* amorphous SiO2/HfO2 with an oxide layer of 50% Cs and 50% Mg: ML-DFT-r2SCAN (remark: a learned potential made the glass; this method failed a lab check; the HfO2 is largely crystalline) threshold voltage shift -1.381 V
* Pnma NiSi(111) on Ama2 Sr2GeSe4(100): ML-r2SCAN+rVV10 with HSE06 band edges (remark: this method failed a lab check) Schottky barrier height for electrons 0.68 eV
* non-crystalline Ge<sub>54</sub>As<sub>12</sub>Te<sub>9</sub>Se<sub>25</sub> (at.%): ML-r2SCAN+rVV10 (remark: a learned potential made the glass) mass density (ρ) 5.03 g/cm3
* tetragonal ZnAg<sub>2</sub>GeS<sub>4</sub> in I-4, #82, copper substitutional on zinc: an ML model of the study of a defect (r2SCAN, against HSE06's band edges, with one trapped carrier's self-interaction removed) (remark: further charges may be stable) formation energy of the defect with the Fermi level at mid-gap, under growth conditions that favour it 0.07 eV
* Ho(10-10)/tetragonal ZrO<sub>2</sub>(001) contact: ML-r2SCAN+rVV10 with HSE06 band edges (remark: this method failed a lab check; 4f levels left out) Schottky barrier height for electrons 0.82 eV
* SrAg<sub>3</sub>Au<sub>2</sub> in P4/nmm, no. 129, (103) face: ML-DFT-r2SCAN surface energy γ 0.77 J m⁻²
* Ca<sub>4</sub>Sb<sub>2</sub>Te in P-1, no. 2, (001) face: ML-r2SCAN+D4 surface energy γ 0.56 J m⁻²
* MgTe<sub>2</sub>O<sub>5</sub> in Pbcn, no. 60, Sb on the Te site: ML-DFT-HSE06 (remark: further charges may be stable) (1−/0) acceptor level above the valence band 0.55 eV
* MgZn<sub>2</sub>Te<sub>3</sub> in Cc, no. 9, Li on the Zn site: ML-DFT-HSE06 (remark: further charges may be stable) (1−/0) acceptor level above the valence band 0.07 eV
* KTaO<sub>3</sub>–Sr<sub>0.5</sub>Pb<sub>0.5</sub>SnO<sub>3</sub> heterointerface grown on Ba<sub>0.5</sub>Pb<sub>0.5</sub>TiO<sub>3</sub>(001): an ML model of a dielectric-dependent hybrid with spin–orbit coupling (remark: this method failed a lab check) hole barrier from the first layer into the second layer -0.69 eV
* YTiSi in P4/nmm, no. 129: ML-DFT-r2SCAN E<sub>form</sub> -0.73 eV atom⁻¹
* ZrGe–β-Ga<sub>2</sub>O<sub>3</sub>(-201) interface: ML-r2SCAN with HSE06 band edges (remark: this method failed a lab check) Schottky barrier height for electrons -0.16 eV